Machine-learning estimates, not calculations

1. zinc-blende GaAs [F4̄3m, no. 216], pair made of tin on the gallium site and phosphorus on the arsenic site: surrogate HSE06 pairing energy (neutral pair from neutral constituents, energy released on pairing) 0.01 eV
2. 4H-SiC [P6₃mc, no. 186], pair made of sulfur on the silicon site and magnesium on the silicon site: ML-HSE06 pairing energy (Mg_Si²⁻ + S_Si⁰ -> (Mg_Si–S_Si)²⁻, energy released on pairing) 0.61 eV
3. θ-Al₂O₃ [C2/m, no. 12], pair made of interstitial nickel and bromine on the oxygen site: ML-estimated HSE06 pairing energy (Br_O⁺ + Niᵢ⁺ -> (Br_O–Niᵢ)²⁺, energy released on pairing) -0.34 eV
4. polar orthorhombic HfO₂ [Pca2₁, no. 29], pair made of tantalum on the hafnium site and iron on the hafnium site: surrogate HSE06 pairing energy (Fe_Hf⁺ + Ta_Hf⁺ + h⁺ -> (Fe_Hf–Ta_Hf)³⁺, energy released on pairing) -0.2 eV
5. Si-I, pair made of interstitial copper and substitutional platinum: ML-estimated HSE06 pairing energy (Pt_Si⁰ + Cuᵢ⁺ -> (Pt_Si–Cuᵢ)⁺, energy released on pairing) 0.49 eV
6. alpha-quartz SiO2 [P3221], Ag on Si's site next to Ca on Si's site: surrogate HSE06 pairing energy (neutral pair from neutral constituents, energy released on pairing) 2.78 eV
7. wurtzite GaN, pair made of interstitial lithium and hafnium on the gallium site: estimated HSE06 pairing energy (Hf_Ga⁺ + Liᵢ⁺ -> (Hf_Ga–Liᵢ)²⁺, energy released on pairing) -0.39 eV
8. beta-Ga₂O₃ [C2/m, no. 12], pair made of interstitial chlorine and calcium on the gallium site: ML-estimated HSE06 pairing energy (Fermi level at the conduction band minimum, energy released on pairing) 0.28 eV